Estimates, from a fitted model

compound | ML-estimated average atomic volume [Å³]
GdVH5CO7 = 9.89
Cs3SnBr5 = 42.0
BPb6BrO10 = 17.00
K3GdH3SeF7 = 15.67
Gd0.64Sc1.36Se3 = 23.8
TiSnTe6 (C2/m) = 29.9
Cs2ScC2N2Cl5 = 27.0